{"formula": "EuRb4I6", "sg": "R-3c, no. 167", "xc": "ML-r²SCAN+rVV10", "mean electron effective mass [electron masses]": 0.44}
{"formula": "C5H13Bi3O5", "sg": "P2_1, no. 4", "xc": "ML-r²SCAN+rVV10", "mean electron effective mass [electron masses]": 1.48}
{"formula": "Sr2InAsO6", "sg": "Fm-3m", "xc": "ML-r2SCAN meta-GGA", "mean electron effective mass [electron masses]": 0.218}
{"formula": "NiZnSnO4", "sg": "Imma", "xc": "ML-r2SCAN meta-GGA", "mean electron effective mass [electron masses]": 0.28}